ML-DFT-r2SCAN gives a-Si$_{0.55}$Y$_{0.39}$Ti$_{0.06}$O$_{1.099}$N$_{0.471}$ (remark: a learned potential made the glass) a predicted band gap including tail states of 2.6 eV.

ML-r²SCAN+rVV10 with HSE06 band edges gives the Tl(0001)–monolayer GaS interface (remark: this method failed a lab check) a Schottky barrier height for electrons of 0.3 eV.

ML-DFT-HSE06 predicts that a-Al$_{0.36}$Si$_{0.34}$Y$_{0.3}$O$_{1.215}$N$_{0.304}$ (remark: a learned potential made the glass) has a predicted band gap including tail states of 4.5 eV.

ML-DFT-r2SCAN gives Sr$_2$Mg$_2$ZrCo$_2$As$_4$Ir$_3$ (space group C2/m) an ω$_p$ of 2.2 eV.

ML-r²SCAN+rVV10 gives C49 ZrSi$_2$(010) grown on orthorhombic PtGe(001) (remark: this method failed a lab check) a W$_{sep}$ of 2.7 J/m².

ML-DFT-r2SCAN predicts that a neutral O vacancy in NiSnO4 (space group P21/c) (O-rich) has a formation energy of 1.6 eV.

ML-r²SCAN+rVV10 with HSE06 band edges predicts that monoclinic Ba$_2$TiO$_4$(010) with a yellow TlI(010) overlayer has a hole barrier from TlI into Ba$_2$TiO$_4$ of 1.4 eV.

ML-r²SCAN with hybrid band edges predicts that the GaN/a-Zr$_{0.6}$Y$_{0.4}$O$_{1.8}$ interface (remark: a learned potential made the glass; this method failed a lab check) has an electron barrier from GaN into Zr$_{0.6}$Y$_{0.4}$O$_{1.8}$ of 1.4 eV.